Surrogate-model predictions

According to ML-r2SCAN, migration of the W interstitial in monoclinic HfO2 (P21/c, #14) (net charge +6) has a migration barrier of 2.43 eV.
According to ML-r2SCAN, O migration by the vacancy mechanism in SiC (P63mc) (4H, on Si's site, paired with a vacancy of Si, charge +2) has a migration barrier of 7.15 eV.